{"formula": "Mg(0001) on Sr-ended SrSnO3(010) (orthorhombic perovskite structure)", "xc": "ML-r2SCAN+rVV10", "remark": "this method failed a lab check", "work of separation [J m-2]": 0.9}